# Surrogate-model predictions for known or invented materials

Mg5Si2Ge3Sb5As5 in P2, 300 K by ML-r2SCAN+rVV10 → lattice thermal diffusivity α_L 5.5 mm²/s
AlAgSiS4 in I-4, 300 K by ML-r2SCAN+rVV10 → lattice thermal diffusivity α_L 1.57 mm²/s
KHSe3O2 in P21/c, at 300 K by ML-r2SCAN → lattice thermal diffusivity α_L 0.43 mm²/s
GeSb2 in P43212, at 300 K by ML-r2SCAN → lattice thermal diffusivity α_L 2.41 mm²/s